formula & space group & method & imaginary part of the interband dielectric function at 1.25 eV \\
\hline
Na₂CuSn₃ & No. 194 & ML-r2SCAN & 18.7 \\
Sr2PdP8 & P4/mmm & ML-r2SCAN & 14.3 \\
Mg₃Fe₂ & No. 148 & ML-r2SCAN & 33.9 \\
Zr₉Al₃Zn₇In₃Pt & No. 123 & ML-r2SCAN & 32.1 \\
Sc₃GeN & No. 63 & ML-r2SCAN & 12.4 \\
SrSc7 & Fm-3m & ML-r2SCAN & 25.3 \\
Cu₂Pd₃Ga₄Ge & No. 115 & ML-r2SCAN & 35.6 \\
Mg₅Au₄Ga & No. 42 & ML-r2SCAN & 40.3 \\
Sr₂Au₃Al₅ & No. 72 & ML-r2SCAN & 25.6 \\
Ba3Si2N2 & P21/m & ML-r2SCAN+rVV10 & 2.29 \\
Mn₄Al₃Fe₈Si₉ & No. 10 & ML-r2SCAN & 19.2 \\
Y₈Mg₃Sc₄Co₉ & No. 224 & ML-r2SCAN & 30.2 \\
Sr2ZnAlBi & P21/m & ML-r2SCAN+rVV10 & 15.6 \\
NbIn4Pd6Rh2 & P63/mmc & ML-r2SCAN & 34.6 \\
Ge2Ag5Zn2 & P-6m2 & ML-r2SCAN & 37.6 \\
CeBC & P212121 & ML-r2SCAN & 21.9 \\
Zr₂IrI & No. 11 & ML-r2SCAN & 14.7 \\
ZrPt₆Sn & No. 123 & ML-r2SCAN & 32.6 \\
TiSnSe₄ & No. 12 & ML-r2SCAN+rVV10 & 9.9 \\
Dy6Ti3Cu3Ir2Rh2 & Cmme & ML-r2SCAN & 30.3 \\
ScMoAs & No. 186 & ML-r2SCAN & 25.7 \\
Zr5BiAg6 & Immm & ML-r2SCAN & 28.4 \\
InSi₆Ag & No. 47 & ML-r2SCAN & 7.8 \\
Mg2Al2Cr3Pt & Pmma & ML-r2SCAN & 29.4 \\